Estimated by a model fitted to DFT

Crystal  Symmetry  System  Method  Remark  Result
C  Fd-3m  first-neighbour pair formed by Sn substituting for C and a single F atom replacing C  surrogate HSE06  -  binding energy associated with F_C(-2) + Sn_C(0) → F_C–Sn_C(-2) 5.1 eV
alpha-SnO  P4/nmm  1NN complex of a single Lu atom replacing Sn with Si substituting for O  ML-predicted HSE06  -  binding energy (attraction positive) for Lu_Sn(-1) + Si_O(0) → Lu_Sn–Si_O(-1) 0.06 eV
cubic InP  F-43m  interstitial H atom adjacent to Ti on the In sublattice  surrogate HSE06  -  binding energy associated with Ti_In(+1) + H_i(+1) → Ti_In–H_i(+2) -0.16 eV
monoclinic ZrO2  -  complex of substitutional La on the Zr sublattice and Li in place of one Zr atom  surrogate HSE06  -  binding energy when E_F lies at the host's own trapped hole's level 1.02 eV
monoclinic HfO2  -  complex of a Si atom occupying a Hf site and a Li_i interstitial  estimated HSE06  -  binding energy (positive if they attract) (between neutral defects) 1.8 eV
SiC  -  vacancy-mediated Sn_Si (V_Si partner) with charge +2, 4H  ML-r2SCAN  -  migration energy 6.52 eV
zinc-blende SiGe  -  S_Si-V_Ge complex, an ordered alloy  estimated HSE06  shallow levels aren't counted  E_C − ε(0/-1) 0.48 eV
rutile GeO2  P42/mnm  1NN complex of an extra Cu atom between lattice sites with the Co_i defect  ML-predicted HSE06  -  pair binding energy (Co_i(+1) + Cu_i(+1) → Co_i–Cu_i(+2)) 0.15 eV
silicon  -  interstitial Li next to interstitial Na  estimated HSE06  -  association energy for Li_i(+1) + Na_i(+1) → Li_i–Na_i(+2) -0.33 eV
ZnTe  -  S(i)(0), zinc-blende  surrogate HSE06  -  migration barrier 0.65 eV
quartz (SiO2)  P3221  As-on-Si substitution with an interstitial N atom as its nearest neighbour  surrogate HSE06  shallow levels aren't counted  0/-2 ionization level above the VBM 5.89 eV
Cu2O  -  interstitially diffusing S, q = 0, cuprite  estimated r2SCAN  -  long-range migration barrier 0.52 eV